* RhNi2C in I-4m2, (112) face: ML-DFT-r2SCAN WF 5.14 eV